Values estimated by a neural network (not first-principles results).

TiGa3/Ga2AsSb(001) contact / ML-DFT (r2SCAN) / interfacial energy σ: 1.01 J/m^2
hexagonal Sm3BeAlO7 [P6_3], V_O defect / ML-hybrid DFT (HSE06) (remark: further charges may be stable; 4f levels left out) / charge-state transition level (-/0) referenced to the VBM: 5.41 eV
trigonal ZnCu2Si3O9 [P-3m1], (0001) slab / ML-DFT (r2SCAN) / IP: 6.27 eV
NiGa/c-BN(110) contact / ML-r²SCAN with HSE06 band edges (remark: this method failed a lab check) / n-type Schottky barrier height: 2.71 eV
niobium(100)–1L-WSi2N4 interface / ML-r²SCAN+rVV10 with HSE06 band edges (remark: this method failed a lab check) / n-type Schottky barrier height: 0.24 eV
Nd3MoCr2B12 [C2/m], (101) surface / ML-DFT (r2SCAN) / vacuum work function: 3.69 eV
amorphous Ge0.43Ti0.35Y0.22O1.89 / ML-DFT (r2SCAN) (remark: a learned potential made the glass) / formation energy per atom: -2.77 eV per atom
monoclinic ScCrC [C2/m] / ML-DFT (r2SCAN) / plasma frequency: 2.37 eV